{"formula": "PbZr0.5Sn0.5O3/KNbO3 interface, (001) orientation, at the in-plane lattice constant of SrHfO3", "xc": "an ML model of a dielectric-dependent hybrid with spin–orbit coupling", "remark": "this method failed a lab check", "VBM of PbZr0.5Sn0.5O3 relative to KNbO3 [eV]": 0.39}
{"formula": "KTa0.5Sb0.5O3/KTaO3 interface, (001) orientation, at the in-plane lattice constant of SrSnO3", "xc": "an ML model of a dielectric-dependent hybrid with spin–orbit coupling", "remark": "this method failed a lab check", "VBM of KTa0.5Sb0.5O3 relative to KTaO3 [eV]": -0.29}
{"formula": "K0.5Na0.5Ta0.25Nb0.75O3/CaTiO3 interface, (001) orientation, at the in-plane lattice constant of BaTiO3", "xc": "an ML model of a dielectric-dependent hybrid with spin–orbit coupling", "remark": "this method failed a lab check", "VBM of K0.5Na0.5Ta0.25Nb0.75O3 relative to CaTiO3 [eV]": -0.03}
{"formula": "KNb0.75Sb0.25O3/SrTiO3 interface, (001) orientation, at the in-plane lattice constant of Y0.5Bi0.5GaO3", "xc": "an ML model of a dielectric-dependent hybrid with spin–orbit coupling", "remark": "this method failed a lab check", "VBM of KNb0.75Sb0.25O3 relative to SrTiO3 [eV]": -0.53}